Output of a DFT surrogate for known or invented materials:

With ML-r²SCAN, we obtain for Bi1 Co3 Ru2 (P-3m1) a net magnetization of 1.086 Bohr magnetons per atom.

Calculations on PtSiSb2 (Cmc21) with ML-r²SCAN+rVV10 yield a net magnetization of 0.000 Bohr magnetons per atom.

With ML-r²SCAN, we obtain for Al6 Co5 Rh1 (Cmmm) a net magnetization of 0.001 Bohr magnetons per atom.

Calculations on ScZr3Ir3 (I4132) with ML-r²SCAN yield a net magnetization of 0.000 Bohr magnetons per atom.

With ML-r²SCAN, we obtain for Hf7 O16 Rh1 (P1) a net magnetization of 0.023 Bohr magnetons per atom.

With ML-r²SCAN, we obtain for Al1 Be1 Ga1 O4 (C222) a net magnetization of 0.000 Bohr magnetons per atom.

With ML-r²SCAN, we obtain for Co1 Se1 Y2 (Cmcm) a net magnetization of 0.001 Bohr magnetons per atom.

Calculations on Nb2 S3 Se3 (C2) with ML-r²SCAN+rVV10 yield a net magnetization of 0.000 Bohr magnetons per atom.